# Properties predicted by machine learning for known or invented materials

Formula, Symmetry, Case, Theory, Remark, E_form (EF at midgap) [eV]
Sc2GeS5, C2/m, "Sc interstitial, Δμ at the growth limit of lowest defect ΔHf", ML-r2SCAN with HSE06 band edges, further charges may be stable, 0.55